Rough figures, taken from calculations and perturbed at random.

In the case of the 2D heterostructure Mo₀.₇₅W₀.₂₅S₂/MoS₂ (remark: this method failed a lab check: barrier for holes), the valence-band offset (MoS₂ minus Mo₀.₇₅W₀.₂₅S₂) from approximate r2SCAN+rVV10 with HSE06 band edges is -0.37 eV.
Modelling the 2D heterostructure GeS/SnSb₂Te₄ (remark: this method failed a lab check: barrier for holes) with approximate r2SCAN+rVV10 with HSE06 band edges, one finds that the valence-band offset (SnSb₂Te₄ minus GeS) is 0.18 eV.
Estimated valence-band offset (WTe₂ minus GaSe) for the 2D heterostructure GaSe/WTe₂ (remark: this method failed a lab check: barrier for holes) (approximate r2SCAN+rVV10 with HSE06 band edges): about 2.05 eV.
For PtS2 on ZrSeS (remark: this method failed a lab check: barrier for holes), approximate r2SCAN+rVV10 with HSE06 band edges gives the valence-band offset (ZrSeS minus PtS₂) as about 0.55 eV.
For the valence-band offset (BiTeCl minus HfS₂) of the 2D heterostructure HfS₂/BiTeCl (remark: this method failed a lab check: barrier for holes), approximate r2SCAN+rVV10 with HSE06 band edges yields -0.24 eV.
Density functional theory with approximate r2SCAN+rVV10 with HSE06 band edges puts the valence-band offset (SnS minus Mo₀.₇₅W₀.₂₅Se₂) for the 2D heterostructure Mo₀.₇₅W₀.₂₅Se₂/SnS (remark: this method failed a lab check: barrier for holes) at about 0.35 eV.
